According to ML-r2SCAN+rVV10 with HSE06 band edges, an O vacancy (V_O) in K6Po2O in P-3m1, #164 (remark: further charges may be stable) has a transition level above valence band (+1/0) of 1.79 eV.
According to ML-DFT-r2SCAN, Cu2HfSe3 in P21/m, #11 has an electronic permittivity by r2SCAN of 9.1.
At the ML-DFT-r2SCAN level, Al3In5B2N10 in C2/m, #12 shows a static dielectric constant of 12.7.
According to ML-DFT-r2SCAN, a-Ga36.6Mg5.5O53.3N4.6 (remark: a learned potential made the glass) has a predicted gap with tail states of 2.80 eV.
At the ML-r2SCAN+rVV10 level, amorphous P50Sn50 (remark: a learned potential made the glass) shows a density of 5.01 g/cm³.
At the ML-r2SCAN+rVV10 level, the (101) face of ordered GaAs0.25P0.75 in I-42m, #121 shows an ionization energy of 5.36 eV.
According to ML-r2SCAN+U, BaMn2(PO4)2 in C2, #5 has an electron effective mass of 0.53 electron masses.
According to ML-DFT-r2SCAN, an Er5Ga3 contact on AlGaN2(000-1) has an interface energy of -0.11 J/m².
At the ML-DFT-r2SCAN level, the (02-21) surface of AsS3 in R32 shows a surface energy of 0.09 J/m².
According to ML-DFT-HSE06, the (100) surface of SrBi2F8 in C2/m (from the bulk band edges) has an ionization energy of 8.22 eV.
According to ML-DFT-r2SCAN, amorphous SiO2/HfO2 with an oxide layer of 75% Mo and 25% Ba (remark: a learned potential made the glass; this method failed a lab check; the HfO2 is largely crystalline) has a threshold shift of -0.675 V.
At the ML model of a learned potential level, a-Si-Sc-La-O (cation ratio Si:Sc:La = 74:22:4) shows a density of 2.62 g/cm³.
According to ML-r2SCAN+rVV10, Sb2N5F11 in C2/c, #15 has a shear modulus of 7.3 GPa.
At the ML-r2SCAN with HSE06's shift level, a-Zn-Sn-Si-W-O (cation ratio Zn:Sn:Si:W = 49:23:18:10) (remark: a learned potential made the glass; this method failed a lab check) shows a predicted Tauc gap of 3.52 eV.
At the ML-r2SCAN with HSE06 band edges level, a N dopant on a S site (N_S) in Rb3Al2VBi6SO15 in P21/m, #11 (Δμ at the growth limit of lowest defect ΔH_f) (remark: further charges may be stable) shows a formation energy with Fermi level in mid gap of 3.66 eV.
At the ML-DFT-r2SCAN level, one germanium and one copper atom with their lattice sites swapped in CuGeS in Pnma, #62 (charge: 0) shows an energy to exchange two nearby atoms of 1.42 eV.
According to ML-DFT-r2SCAN, Be on a-ZrO2, with 4.5 O/nm² at the interface (remark: a learned potential made the glass; this method failed a lab check) has an effective work function of 3.64 eV.
According to ML-DFT-HSE06, a Mg dopant on an Y site (Mg_Y) in Y2Ge2O7 in Fd-3m, #227 (remark: further charges may be stable) has a transition level above valence band (+1/0) of 0.21 eV.
According to ML-DFT-r2SCAN, Cs2TeO3 in P-3, #147 (remark: without LO-TO splitting) has a highest zone-center phonon of 761 cm⁻¹.
At the ML-DFT-r2SCAN level, Be3Al2Ge4As10 in Fmmm shows a bulk modulus of 70 GPa.
At the ML-DFT-r2SCAN level, RaSe2O6 in P-31m, #162 shows a bulk modulus of 77 GPa.
According to ML-DFT-r2SCAN, RaIn6GeO12 in P21/m has a static dielectric constant of 15.2.
At the ML-DFT-r2SCAN level, Mg3Al4O9 in P21/c, #14 shows an electron effective mass of 0.41 electron masses.
At the ML-r2SCAN+rVV10 level, Y4Sb2PTe in P2/m, #10 shows a plasma frequency of 3.53 eV.